Properties predicted by machine learning for possibly hypothetical materials (not first-principles results).

We ran ML-r2SCAN+rVV10 on Ca2AlBr (calcium aluminum bromide) (P21/m) and found that its reflectance (450 nm) is 38.0 %.